Formula; Theory; Remark; Electron barrier from the first layer into the second layer [eV]
interface of PbSnO₃ with NaNbₓSb₁₋ₓO₃ (x = 0.75), strained to NaNb₀.₇₅Sb₀.₂₅O₃ (001); an ML model of a dielectric-dependent hybrid + spin-orbit coupling; this method failed a lab check; -0.30
interface of β-AlInₓGa₁₋ₓO₃ (x = 0.5) with β-(AlₓGa₁₋ₓ)₂O₃ (x = 0.25), strained to β-Al₀.₅In₀.₂₅Ga₁.₂₅O₃ (001); an ML model of a dielectric-dependent hybrid + spin-orbit coupling; this method failed a lab check; 0.19
LaScO3/PbSnO3 on GdScO3(001); an ML model of a dielectric-dependent hybrid + spin-orbit coupling; this method failed a lab check; -2.59
CaHf0.25Ti0.75O3/CaSnO3 on BaSn0.75Ge0.25O3(001); an ML model of a dielectric-dependent hybrid + spin-orbit coupling; this method failed a lab check; -0.01
β-Al0.5In0.25Ga1.25O3/β-Al0.75Ga1.25O3 on β-Al1.5In0.25Ga0.25O3(−201); an ML model of a dielectric-dependent hybrid + spin-orbit coupling; this method failed a lab check; 0.36
interface of BiGaO₃ with PbZrₓSn₁₋ₓO₃ (x = 0.75), strained to LaAlO₃ (001); an ML model of a dielectric-dependent hybrid + spin-orbit coupling; this method failed a lab check; -0.35
interface of CaZrₓGe₁₋ₓO₃ (x = 0.5) with LaAlₓSc₁₋ₓO₃ (x = 0.5), strained to SrHf₀.₂₅Ti₀.₇₅O₃ (001); an ML model of a dielectric-dependent hybrid + spin-orbit coupling; this method failed a lab check; 0.32
interface of β-Al₀.₅In₀.₂₅Ga₁.₂₅O₃ with β-Al₁.₅In₀.₂₅Ga₀.₂₅O₃, strained to β-AlIn₀.₅Ga₀.₅O₃ (010); an ML model of a dielectric-dependent hybrid + spin-orbit coupling; this method failed a lab check; 0.71
interface of PbHfₓSn₁₋ₓO₃ (x = 0.25) with AgTaₓSb₁₋ₓO₃ (x = 0.25), strained to BaSn₀.₅Ge₀.₅O₃ (001); an ML model of a dielectric-dependent hybrid + spin-orbit coupling; this method failed a lab check; -1.57
β-Al0.25In0.5Ga1.25O3/β-Al0.75In0.25GaO3 on β-Al0.25In0.25Ga1.5O3(001); an ML model of a dielectric-dependent hybrid + spin-orbit coupling; this method failed a lab check; 0.58
KNbO3/SrHf0.75Sn0.25O3 on PbZr0.25Sn0.75O3(001); an ML model of a dielectric-dependent hybrid + spin-orbit coupling; this method failed a lab check; 3.19
interface of β-AlₓIn₁₋ₓGaO₃ (x = 0.5) with β-(AlₓGa₁₋ₓ)₂O₃ (x = 0.375), strained to β-AlIn₀.₅Ga₀.₅O₃ (001); an ML model of a dielectric-dependent hybrid + spin-orbit coupling; this method failed a lab check; 0.57